Within ML-r2SCAN+rVV10, the TiC(100)–single-layer α-In2Se3 (octahedral In down) interface is found to have a work per unit area to rigidly separate the interface of 0.57 J/m2. Within ML-r2SCAN+rVV10, the TaS2–single-layer SnSe2 interface is found to have a work per unit area to rigidly separate the interface of 0.25 J/m2. Within ML-r2SCAN+rVV10, monolayer GaS on ZrC(100) is found to have a work per unit area to rigidly separate the interface of 0.50 J/m2. Within ML-r2SCAN+rVV10, the TiN(100)–single-layer HfSe2 interface is found to have a work per unit area to rigidly separate the interface of 0.90 J/m2.